# Neural-network predictions for known or invented materials (not calculations)

[ML-r2SCAN+rVV10] non-crystalline (Nb₂O₅)₀.₄₃₅(Y₂O₃)₀.₃₀₄(ZrO₂)₀.₂₆₁ (remark: a learned potential made the glass): density = 5.07 g cm⁻³
[ML-r2SCAN+rVV10] Si-terminated Ti₃SiC₂(0001) (312 MAX type)/Ru(0001) interface (remark: this method failed a lab check): W_sep = 4.85 J m⁻²
[ML-r2SCAN+rVV10 with HSE06 band edges] VSe₂–single-layer BiOBr interface (remark: this method failed a lab check): barrier height ΦBn = 0.34 eV
[ML-hybrid DFT (HSE06)] La₃C₄S₄O₈F (P-4m2, tetragonal): estimated band gap Eg = 4.24 eV